Machine-learned estimates follow: all values approximate what the named method would give, and none is a calculation or measurement. Some random noise has been added.

Evaluating the defect-pair binding energy for an interstitial Cr atom and the Ge_Si substitutional defect on neighbouring sites in Si (remark: all defects neutral) with ML-predicted HSE06 gives about 0.2 eV.
For a single Na interstitial attached to the vacancy-dopant cluster BV in germanium (remark: all defects neutral), the interstitial-to-cluster binding energy expected from ML-predicted HSE06 is about 2.4 eV.
The ML-predicted HSE06 functional places the binding energy (neutral pair relative to its separate neutral parts, positive if bound) for a pair of adjacent defects in germanium comprising Au at an interstitial site and S at a site normally held by Ge at 1.9 eV.
ML-predicted HSE06 predicts the binding energy (drop in energy from two distant neutral defects to one neutral pair) for substitutional Pt on the Ge site with interstitial Ti as its nearest neighbour in germanium to be 1.6 eV.
This section concerns the nearest-neighbour configuration of C on the Ge sublattice and the Ru_Si substitutional defect in SiGe (F-43m), whose defect-pair binding energy (all species neutral, positive for attraction) in ML-predicted HSE06 is about 0.4 eV.
In ML-predicted HSE06, the total binding energy associated with a dopant-vacancy complex of composition Sb3V in silicon (remark: all defects neutral) is 4.74 eV.
This section concerns the complex formed when the Cl_i defect joins a monovacancy with four N substituted in its first shell in germanium, whose sequential binding energy (energy with which the preformed neutral cluster holds one further neutral interstitial) in ML-predicted HSE06 is about 3.20 eV.
Applied to one Cr atom in an interstitial position immediately neighbouring the Ru-on-Ge substitution in Ge, ML-predicted HSE06 gives the neutral-pair binding energy as 1.53 eV.
The pair dissociation energy (energy needed to split the neutral pair into isolated neutral defects) that ML-predicted HSE06 assigns to the nearest-neighbour pair of the Mg-on-Ge substitution and a single Ta atom replacing Si in SiGe is 2.7 eV.
The ML-predicted HSE06 prediction for the incremental binding energy (separate cluster and interstitial minus the combined complex, all neutral) of interstitial Zn attached to a single Sn4V defect in silicon is 2.25 eV.
